Rough figures, taken from calculations and perturbed at random

At the approximate DFT-HSE06 level, Ru diffusing interstitially in corundum Al2O3 (q=+1, unpaired electrons: 1) shows a migration barrier (within the (0 0 1) plane) of 2.88 eV.

According to approximate DFT-HSE06, Cl on the C site neighboring the C self-interstitial (Cl_C–C_i) in 4H-SiC in P6_3mc, #186 (remark: Cl_C–C_i(-1) has rearranged away from the named sites) has a binding energy (positive if they attract) (Cl_C(0) + C_i(-1) → Cl_C–C_i(-1)) of 3.91 eV.

At the approximate DFT-HSE06 level, Fe on the Ga site neighboring Zr on the Ga site (Fe_Ga–Zr_Ga) in β-Ga2O3 shows a binding energy (positive if they attract) (between neutral defects) of 1 eV.

At the approximate DFT-r2SCAN level, Mo diffusing interstitially in polar orthorhombic HfO2 (q=+2) (remark: If the spin changes on the way, to 2 unpaired electrons, the barrier in r2SCAN could be as low as 2.79 eV; If the spin changes on the way, to 2 unpaired electrons, the barrier in HSE06 could be as low as 2.98 eV) shows a migration barrier (along [1 0 0]) of 2.85 eV.